Ba<sub>3</sub>Nb<sub>2</sub>O<sub>8</sub>(0001)/hexagonal ZrS<sub>2</sub>(0001) stack by ML-r2SCAN+rVV10 (remark: this method failed a lab check) → work of separation (WoS) 0.28 J m-2